crystalline IrW on amorphous HfO2 was studied in ML-r2SCAN (remark: a learned potential made the glass), where its unrelaxed work of separation equals 2.91 J/m².
the a-HfSiO$_{4}$–Pt$_{3}$Pd interface was studied in ML-r2SCAN (remark: a learned potential made the glass), where its unrelaxed work of separation equals 0.76 J/m².
the a-HfO$_{2}$–CoPt interface was studied in ML-r2SCAN (remark: a learned potential made the glass), where its unrelaxed work of separation equals 1.79 J/m².
the a-SiO$_{2}$–Be$_{3}$Si interface was studied in ML-r2SCAN (remark: a learned potential made the glass), where its unrelaxed work of separation equals 1.52 J/m².
the a-ZrO$_{2}$–crystalline Ti$_{3}$ScN$_{4}$ interface was studied in ML-r2SCAN (remark: a learned potential made the glass), where its unrelaxed work of separation equals 1.98 J/m².
the a-ZrO$_{2}$–crystalline Ti$_{3}$Ru interface was studied in ML-r2SCAN (remark: a learned potential made the glass), where its unrelaxed work of separation equals 4.57 J/m².
Ni3Mn on amorphous HfO2 with 4.5 O/nm² between them was studied in ML-r2SCAN (remark: a learned potential made the glass), where its unrelaxed work of separation equals 2.66 J/m².
Within ML-r2SCAN, the a-ZrO$_{2}$–Sb$_{3}$Mo interface, with 2 interfacial O atoms per nm² (remark: a learned potential made the glass) is found to have a unrelaxed work of separation of 1.20 J/m².